Properties predicted by machine learning for real and hypothetical materials:

a-Al2O3/crystalline NNb interface by ML-r²SCAN (remark: a learned potential made the glass; this method failed a lab check) -> effective work function (EWF) 3.5 eV
a-Al2O3/crystalline Ti3ScC4 interface by ML-r²SCAN (remark: a learned potential made the glass; this method failed a lab check) -> effective work function (EWF) 3.6 eV
a-HfO2/largely disordered Y3Ru interface by ML-r²SCAN (remark: a learned potential made the glass; this method failed a lab check) -> effective work function (EWF) 3.3 eV
a-ZrO2/crystalline Re3RuC4 interface by ML-r²SCAN (remark: a learned potential made the glass; this method failed a lab check) -> effective work function (EWF) 4.3 eV
crystalline MoZrC2 on amorphous HfO2 with 2 O/nm² between them by ML-r²SCAN (remark: a learned potential made the glass; this method failed a lab check) -> effective work function (EWF) 3.9 eV
Mn3Cu on amorphous ZrO2 by ML-r²SCAN (remark: a learned potential made the glass; this method failed a lab check) -> effective work function (EWF) 4.2 eV
a-Al2O3/crystalline ScTa interface by ML-r²SCAN (remark: a learned potential made the glass; this method failed a lab check) -> effective work function (EWF) 3.5 eV
a-HfSiO4/crystalline VTc interface, interfacial oxygen 4.5 nm⁻² by ML-r²SCAN (remark: a learned potential made the glass; this method failed a lab check) -> effective work function (EWF) 4.6 eV
a-HfSiO4/crystalline Zr3Mg interface, interfacial oxygen 4.5 nm⁻² by ML-r²SCAN (remark: a learned potential made the glass; this method failed a lab check) -> effective work function (EWF) 3.8 eV
a-HfO2/largely disordered CaY interface, interfacial oxygen 4.5 nm⁻² by ML-r²SCAN (remark: a learned potential made the glass; this method failed a lab check) -> effective work function (EWF) 3.3 eV
a-ZrO2/largely disordered Cd3Ca interface, interfacial oxygen 2 nm⁻² by ML-r²SCAN (remark: a learned potential made the glass; this method failed a lab check) -> effective work function (EWF) 3.7 eV
a-HfO2/largely disordered Ti3Tl interface, interfacial oxygen 7 nm⁻² by ML-r²SCAN (remark: a learned potential made the glass; this method failed a lab check) -> effective work function (EWF) 3.7 eV
a-SiO2/Mo3Pd interface by ML-r²SCAN (remark: a learned potential made the glass; this method failed a lab check) -> effective work function (EWF) 4.2 eV
a-ZrO2/CuRh interface by ML-r²SCAN (remark: a learned potential made the glass; this method failed a lab check) -> effective work function (EWF) 4.5 eV
a-Al2O3/largely disordered AlTl interface by ML-r²SCAN (remark: a learned potential made the glass; this method failed a lab check) -> effective work function (EWF) 3.6 eV
a-Al2O3/Rh3Cr interface by ML-r²SCAN (remark: a learned potential made the glass; this method failed a lab check) -> effective work function (EWF) 4.7 eV
a-Al2O3/crystalline W3ZrC4 interface by ML-r²SCAN (remark: a learned potential made the glass; this method failed a lab check) -> effective work function (EWF) 4.0 eV
a-HfO2/PbRu interface by ML-r²SCAN (remark: a learned potential made the glass; this method failed a lab check) -> effective work function (EWF) 4.2 eV
crystalline Ir3HfC4 on amorphous Al2O3 with 7 O/nm² between them by ML-r²SCAN (remark: a learned potential made the glass; this method failed a lab check) -> effective work function (EWF) 4.8 eV
a-ZrO2/AgAl interface, interfacial oxygen 7 nm⁻² by ML-r²SCAN (remark: a learned potential made the glass; this method failed a lab check) -> effective work function (EWF) 3.9 eV
a-SiO2/Ba3Ti interface by ML-r²SCAN (remark: a learned potential made the glass; this method failed a lab check) -> effective work function (EWF) 2.8 eV
a-HfSiO4/V3Os interface, interfacial oxygen 2 nm⁻² by ML-r²SCAN (remark: a learned potential made the glass; this method failed a lab check) -> effective work function (EWF) 4.3 eV
largely disordered CaBe on amorphous Al2O3 with 7 O/nm² between them by ML-r²SCAN (remark: a learned potential made the glass; this method failed a lab check) -> effective work function (EWF) 3.2 eV
a-ZrO2/crystalline NbScN2 interface by ML-r²SCAN (remark: a learned potential made the glass; this method failed a lab check) -> effective work function (EWF) 3.6 eV